ML-r²SCAN+rVV10 with HSE06 band edges predicts that the P self-interstitial in InAl2P3 (space group Cc) (remark: further charges may be stable) has a transition level ε(+/0) measured from the VBM of 1.1 eV.
ML-r²SCAN with HSE06 band edges gives V vacancy in Ca2VN3 (space group C2/c) (remark: further charges may be stable) a transition level ε(+/0) measured from the VBM of 1.8 eV.
ML-r²SCAN with HSE06 band edges predicts that the O self-interstitial in LiErO2 (space group R-3m) (remark: further charges may be stable; 4f levels left out) has a transition level ε(+/0) measured from the VBM of 0.8 eV.
ML-r²SCAN with HSE06 band edges gives Ca-site Eu in ekanite (Ca2ThSi8O20) (remark: further charges may be stable) a transition level ε(+/0) measured from the VBM of 3.4 eV.
ML-HSE06 gives Si on Ga's site in GaAs (space group F-43m) (remark: further charges may be stable) a transition level ε(+/0) measured from the VBM of 1.4 eV.
ML-HSE06 gives B-site Si in BAs (boron monoarsenide) (space group F-43m) (remark: further charges may be stable) a transition level ε(+/0) measured from the VBM of 1.8 eV.
ML-HSE06 predicts that a vacant O site in Ag2LaInO4 (space group P-3m1) (remark: further charges may be stable) has a transition level ε(+/0) measured from the VBM of 1.5 eV.
ML-DD-RSH-CAM gives a vacant Se site in Al4Os2C2Se5O (space group P-1) (remark: further charges may be stable) a transition level ε(+/0) measured from the VBM of 0.9 eV.
ML-r²SCAN with HSE06 band edges predicts that the Mg self-interstitial in AgMg2GaS4 (space group Pmn21) (remark: further charges may be stable) has a transition level ε(+/0) measured from the VBM of 2.8 eV.
ML-DD-RSH-CAM gives Ca-site Sn in Ca2Ta2O7 (calcium pyrotantalate) (space group C2/m) (remark: further charges may be stable) a transition level ε(+/0) measured from the VBM of 4.7 eV.
ML-r²SCAN with HSE06 band edges gives a vacant O site in Bi2O5 (space group P212121) (remark: further charges may be stable) a transition level ε(+/0) measured from the VBM of 1.3 eV.
ML-r²SCAN with HSE06 band edges predicts that the Mg self-interstitial in MgZn3CN4 (space group Cm) (remark: further charges may be stable) has a transition level ε(+/0) measured from the VBM of 2.4 eV.
ML-r²SCAN with HSE06 band edges predicts that Al-site Ca in AgHg2AlS4 (space group I-42m) (remark: further charges may be stable) has a transition level ε(+/0) measured from the VBM of 0.4 eV.
ML-DD-RSH-CAM predicts that Sn on In's site in Na3InSb2 (space group Ibam) (remark: further charges may be stable) has a transition level ε(+/0) measured from the VBM of 0.9 eV.
ML-r²SCAN with HSE06 band edges predicts that an interstitial H atom in AgSnO(AsO4) (space group C2/c) (remark: further charges may be stable) has a transition level ε(+/0) measured from the VBM of 2.3 eV.
ML-r²SCAN+rVV10 with HSE06 band edges predicts that Se-site F in In3AsSe3 (space group Cm) (remark: further charges may be stable) has a transition level ε(+/0) measured from the VBM of 0.8 eV.
ML-r2SCAN predicts that N-site S in AlN (aluminium nitride) (space group P63mc) (remark: further charges may be stable) has a transition level ε(+/0) measured from the VBM of 5.2 eV.
ML-HSE06 gives the O self-interstitial in BaZr(PO4)2 (space group P-1) (remark: further charges may be stable) a transition level ε(+/0) measured from the VBM of 1.6 eV.
ML-HSE06 gives Bi-site Hf in BaBi2B4O10 (space group P21/c) (remark: further charges may be stable) a transition level ε(+/0) measured from the VBM of 3.6 eV.
ML-HSE06 gives Be-site Mg in ordered BeGe0.5Si0.5P2 (space group I-4) (remark: further charges may be stable) a transition level ε(+/0) measured from the VBM of 0.0 eV.
ML-HSE06 gives a vacant P site in LaB3P4O16 (space group R3c) (remark: further charges may be stable) a transition level ε(+/0) measured from the VBM of 2.5 eV.
ML-r²SCAN with HSE06 band edges predicts that Cl on O's site in Lu3AlO6 (space group Cmc21) (remark: further charges may be stable) has a transition level ε(+/0) measured from the VBM of 5.2 eV.
ML-HSE06 predicts that As on Si's site in SiSe2 (space group Ibam) (remark: further charges may be stable) has a transition level ε(+/0) measured from the VBM of 1.0 eV.
ML-HSE06 predicts that a vacant S site in Cu6Cd3As4S12 (space group R3) (remark: further charges may be stable) has a transition level ε(+/0) measured from the VBM of 0.4 eV.